Estimates, from a fitted model

# ML-estimated refractive index n; ML-estimated band gap [eV]
Si2H 2.87 1.9
SrN$_{2}$H$_{6}$Br$_{2}$ 1.70 5.2
C12Cs2H6N18O 1.72 3.0
Ca1.03Mn0.84Mg0.115Fe0.0142Sc0.0008C2O6 [R-3] 1.69 4.5
NbAs2Ge6O9F9 1.72 3.4
Al$_{0.11}$Ga$_{0.89}$N 2.30 3.6
Cr$_{3}$Dy$_{4}$Na$_{3}$H$_{9}$O$_{21}$ 1.84 2.8
LaRb$_{2}$Br$_{5}$ 1.75 5.2
Al$_{2}$Be$_{3}$O$_{18}$Sn$_{6}$ 1.89 4.7
K$_{6}$S$_{2}$ClO$_{8}$F 1.47 6.8
Ga$_{2}$CaAs$_{2}$O$_{7}$ [R32] 1.78 4.3
Si$_{2}$H$_{8}$PbBr$_{6}$ 1.86 3.8
NiH$_{2}$Se$_{2}$O$_{8}$ 1.70 3.9
BiTbO$_{3}$ 2.31 2.8
Al1.2Ho0.8O3 [R-3c] 1.86 6.9
Cs6Fe2Pb3Br22 2.03 1.9
BiCu$_{3}$NbO$_{7}$ 2.42 2.0
N2H12CuBr4S2 1.83 2.4
Ba$_{3}$P$_{2}$ (tribarium diphosphide) 3.26 1.1
Cs2SrSe2O8 1.62 5.1
SnNa$_{8}$O$_{6}$ 1.68 3.6
IrNaF$_{4}$ 1.62 2.9
Zn$_{0.8245}$Cd$_{0.1455}$Mg$_{0.014}$Fe$_{0.01}$Ca$_{0.006}$CO$_{3}$ 1.78 4.8
Br$_{2}$CdH$_{2}$O$_{7}$ [C2/c] 1.72 4.8
K2NaNbF6 1.45 2.4
Ni$_{5}$B$_{3}$O$_{9}$F 1.86 3.9
InH$_{3}$ (indium(III) hydride) 2.00 3.8
Co$_{2}$As$_{3}$H$_{3}$PbO$_{9}$ 1.96 2.8
Hf$_{0.9532}$V$_{0.0468}$O$_{2}$ 2.14 4.1
ZrZnP2 3.57 1.0
Ho3BO6 1.91 5.8
EuPH$_{5}$SeO$_{7}$ [P$\bar{1}$] 1.71 3.0